crystal; functional; remark; result
I-42m Zr3GeO8(001) on Fd-3m Ge(100); ML-r2SCAN+rVV10 with HSE06 band edges; -; valence-band edge of Zr3GeO8 above that of Ge -4.4 eV
trigonal GaAsO4(01-12) on a cubic CuI(110) substrate; ML-r2SCAN+rVV10 with HSE06 band edges; -; valence-band edge of GaAsO4 above that of CuI -3.6 eV
tetragonal AgAuF4(112) on a hexagonal WS2(0001) substrate, coincidence cell 2; ML-r2SCAN+rVV10 with HSE06 band edges; -; valence-band edge of AgAuF4 above that of WS2 -1.9 eV
cubic BaSnO3(100) on a rocksaline MgMoN2(10-10) substrate; ML-r2SCAN+rVV10 with HSE06 band edges; -; valence-band edge of BaSnO3 above that of MgMoN2 -3.5 eV
rhombohedral KNdS2(10-14) on a tetragonal CuGaSe2(101) substrate; ML-r2SCAN+rVV10 with HSE06 band edges; 4f levels left out; valence-band edge of KNdS2 above that of CuGaSe2 -1.0 eV
P63/mmc WS2(0001) on P63/mmc InGaO3(0001); ML-r2SCAN+rVV10 with HSE06 band edges; -; valence-band edge of WS2 above that of InGaO3 2.6 eV
Fm-3m Rb2Te(110) on I4/mmm Sm2O2Te(101), fit 3; ML-r2SCAN+rVV10 with HSE06 band edges; 4f levels left out; valence-band edge of Rb2Te above that of Sm2O2Te -0.5 eV
hexagonal WSe2(0001) on a CsCl-type TlCl(110) substrate; ML-r2SCAN+rVV10 with HSE06 band edges; -; valence-band edge of WSe2 above that of TlCl 0.8 eV
P63/mmc MoSe2(0001) on Cmc21 ZrGeTe4(010); ML-r2SCAN+rVV10 with HSE06 band edges; -; valence-band edge of MoSe2 above that of ZrGeTe4 -0.5 eV
cubic GeTe(111) on a cubic SrS(100) substrate; ML-r2SCAN+rVV10 with HSE06 band edges; -; valence-band edge of GeTe above that of SrS 2.0 eV
tetragonal Ba2ZnN2(001) on a tetragonal CuGaSe2(101) substrate; ML-r2SCAN+rVV10 with HSE06 band edges; -; valence-band edge of Ba2ZnN2 above that of CuGaSe2 0.8 eV
tetragonal InGaP2(100) [zincblende (110)] on a cubic Ar(100) substrate; ML-r2SCAN+rVV10 with HSE06 band edges; -; valence-band edge of InGaP2 above that of Ar 5.7 eV
I41/a CaWO4(001) on P63/mmc WSe2(0001); ML-r2SCAN+rVV10 with HSE06 band edges; -; valence-band edge of CaWO4 above that of WSe2 -3.4 eV
monoclinic Ga2O3(100) on a rhombohedral Ga2O3(10-11) substrate, coincidence cell 2; ML-r2SCAN+rVV10 with HSE06 band edges; -; valence-band edge of the film above that of the substrate 0.5 eV
C2/m BaBiO3(10-1) on F-43m GaAs(110); ML-r2SCAN+rVV10 with HSE06 band edges; -; valence-band edge of BaBiO3 above that of GaAs -0.4 eV
Fddd RuAl2(001) on R-3m TlBiSe2(0001); ML-r2SCAN+rVV10 with HSE06 band edges; -; valence-band edge of RuAl2 above that of TlBiSe2 0.9 eV
R-3c AlF3(01-12) on I4/mmm Sr4P2O(101); ML-r2SCAN+rVV10 with HSE06 band edges; -; valence-band edge of AlF3 above that of Sr4P2O -7.1 eV
F-43m InP(110) on I-42d CuGaSe2(110); ML-r2SCAN+rVV10 with HSE06 band edges; -; valence-band edge of InP above that of CuGaSe2 -0.2 eV
rock-salt KF(100) on an orthorhombic MoO3(100) substrate, coincidence cell 2; ML-r2SCAN+rVV10 with HSE06 band edges; -; valence-band edge of KF above that of MoO3 1.3 eV
c-BN(100) on an orthorhombic Y3TaO7(010) substrate; ML-r2SCAN+rVV10 with HSE06 band edges; -; valence-band edge of BN above that of Y3TaO7 0.6 eV
rhombohedral Ba3Nb2O8(01-12) on a monoclinic BiVO4(110) substrate; ML-r2SCAN+rVV10 with HSE06 band edges; -; valence-band edge of Ba3Nb2O8 above that of BiVO4 -0.6 eV
cubic NaCl(110) on a cubic Na2S(111) substrate; ML-r2SCAN+rVV10 with HSE06 band edges; -; valence-band edge of NaCl above that of Na2S -2.3 eV
monoclinic ZrSe3(001) on a monoclinic InTaO4(110) substrate; ML-r2SCAN+rVV10 with HSE06 band edges; -; valence-band edge of ZrSe3 above that of InTaO4 1.7 eV
hexagonal MoTe2(0001) on a cuprite Cu2O(110) substrate; ML-r2SCAN+rVV10 with HSE06 band edges; -; valence-band edge of MoTe2 above that of Cu2O -0.1 eV
zinc-blende AlSb(110) on an orthorhombic BaZnOS(010) substrate; ML-r2SCAN+rVV10 with HSE06 band edges; -; valence-band edge of AlSb above that of BaZnOS 2.1 eV
C2/m Y2Si2O7(110) on Pmn21 Cu2ZnSiS4(010), fit 2; ML-r2SCAN+rVV10 with HSE06 band edges; -; valence-band edge of Y2Si2O7 above that of Cu2ZnSiS4 -2.5 eV
fluorite CaF2(111) on a cubic Na2S(110) substrate; ML-r2SCAN+rVV10 with HSE06 band edges; -; valence-band edge of CaF2 above that of Na2S -4.2 eV
trigonal La2O2S(0001) on a rosiaite-type PbSb2O6(11-20) substrate; ML-r2SCAN+rVV10 with HSE06 band edges; -; valence-band edge of La2O2S above that of PbSb2O6 0.4 eV
orthorhombic La4O4Se3(010) on an orthorhombic BiF3(010) substrate; ML-r2SCAN+rVV10 with HSE06 band edges; -; valence-band edge of La4O4Se3 above that of BiF3 3.6 eV
cubic GaP(110) on an orthorhombic Ca3VN3(100) substrate; ML-r2SCAN+rVV10 with HSE06 band edges; -; valence-band edge of GaP above that of Ca3VN3 -0.6 eV
R-3m LaSb5O12(10-14) on Fm-3m CaSe(100); ML-r2SCAN+rVV10 with HSE06 band edges; -; valence-band edge of LaSb5O12 above that of CaSe -2.3 eV
cubic Cs2TeCl6(100) on an orthorhombic ScAlN2(010) [wurtzite (10-10)] substrate, coincidence cell 3; ML-r2SCAN+rVV10 with HSE06 band edges; -; valence-band edge of Cs2TeCl6 above that of ScAlN2 -1.6 eV